Surrogate-model predictions

When trigonal PtSe2(0001) on top of ilmenite-type CaSnO3(0001) is calculated with estimated r²SCAN+rVV10 (remark: this method failed a lab check: work of separation), the work of separation is 0.4 J m⁻². When Fm-3m Ir(111) on Pm-3n Nb3Au(100) is calculated with estimated r²SCAN+rVV10, the work of separation is 5.2 J m⁻². When tetragonal HgCdTe2(112) [zincblende (110)] on top of orthorhombic YBO3(100) is calculated with estimated r²SCAN+rVV10, the work of separation is 0.8 J m⁻². We ran estimated r²SCAN+rVV10 on δ-TaNi3(100) on top of hexagonal TaSi2(10-11) and found that its work of separation is 4.2 J m⁻². When P63/mmc Ti2AlC(0001) on F-43m BN(111)B is calculated with estimated r²SCAN+rVV10 (remark: this method failed a lab check: work of separation), the work of separation is 3.9 J m⁻². We ran estimated r²SCAN+rVV10 on tetragonal CuAl2(101) on top of hexagonal MgTe(10-10) (remark: this method failed a lab check: work of separation) and found that its work of separation is 0.7 J m⁻². When orthorhombic LaRh(010) on top of rhombohedral PdCoO2(0001) is calculated with estimated r²SCAN+rVV10, the work of separation is 4.2 J m⁻². We ran estimated r²SCAN+rVV10 on Pm-3m TiTc(100) on P4/mcc TaTe4(100) and found that its work of separation is 2.5 J m⁻².